Estimated by a model fitted to DFT

Crystal  Theory  Remark  Interfacial work of separation [J/m2]
Pm-3m Ni3Si(100) on Fm-3m Pd(111)  surrogate r2SCAN+rVV10  -  4.73
cubic RbI(110)/orthorhombic Ca₂Si(011) junction  surrogate r2SCAN+rVV10  -  0.49
hexagonal HfB₂(101̄1)/hexagonal TaB₂(101̄1) junction  surrogate r2SCAN+rVV10  -  5.51
tetragonal IrO₂(110)/tetragonal ZnIn₂Te₄(001) junction  surrogate r2SCAN+rVV10  this method failed a lab check: work of separation  1.38
hexagonal Ti₅Si₃(0001)/cubic Fe₄N(100) junction  surrogate r2SCAN+rVV10  -  4.4
Ta-ended TaN(0001) (tungsten carbide type)–Pb(111) interface  surrogate r2SCAN+rVV10  this method has passed no lab check, and failed one on pairs that react  2.97
cubic CoSi(100)/cubic TaC(100) junction  surrogate r2SCAN+rVV10  -  2.95
Fm-3m NiSi2(110) on Pnma La2TiO5(001)  surrogate r2SCAN+rVV10  this method failed a lab check: work of separation  1.59
Fm-3m Rh(110) on Fm-3m Ir(111)  surrogate r2SCAN+rVV10  -  4.71
cubic HoTl(100)/cubic Pd(111) junction  surrogate r2SCAN+rVV10  -  4.38
hexagonal Os(101̄1)/cubic KI(110) junction  surrogate r2SCAN+rVV10  this method failed a lab check: work of separation  0.77
tetragonal Pd₄S(001)/cubic MgCu₂(100) junction  surrogate r2SCAN+rVV10  -  3.94